Learned estimates of DFT results for materials that may not exist.

Crystal & Symmetry & Case & Theory & Ionization energy [eV] \\
\hline
magnesium metaborate(010) surface & Pccn & from the bulk band edges & ML-r2SCAN meta-GGA & 7.34 \\
SnPbCa$_2$Si$_2$O$_{10}$(1$\bar{1}$1) surface & P$\bar{1}$ & from the bulk band edges & ML-r2SCAN meta-GGA & 7.34 \\
C$_{13}$H$_9$FO$_3$(100) surface & P$\bar{1}$ & from the bulk band edges & ML-r2SCAN+rVV10 & 5.59 \\
Re$_2$MoCa$_2$O$_{12}$(012) surface & Pc & from the bulk band edges & ML-r2SCAN meta-GGA & 8.16 \\
scandium sesquisulfide(131) surface & C2/m & from the bulk band edges & ML-HSE06 hybrid DFT & 6.11 \\
sodium bismuth disulfide(010) surface & C2/c & from the bulk band edges & ML-r2SCAN meta-GGA & 4.65 \\
CuSrTeO$_6$(01$\bar{1}$) surface & P$\bar{1}$ & from the bulk band edges & ML-HSE06 hybrid DFT & 7.54 \\
Ga$_2$Mg$_2$CaP$_4$(010) surface & Cm & from the bulk band edges & ML-HSE06 hybrid DFT & 4.68 \\
CuSeO$_4$·H$_2$O(201) surface & C2/c & from the bulk band edges & ML-r2SCAN meta-GGA & 7.50 \\
digallium triselenide(010) surface & Cc & from the bulk band edges & ML-HSE06 hybrid DFT & 6.00 \\
C$_5$H$_{11}$N(110) surface & P2$_1$/c & from the bulk band edges & ML-r2SCAN meta-GGA & 5.29 \\
Sn$_2$ZrO$_6$(120) surface & Pca2$_1$ & from the bulk band edges & ML-r2SCAN meta-GGA & 7.66 \\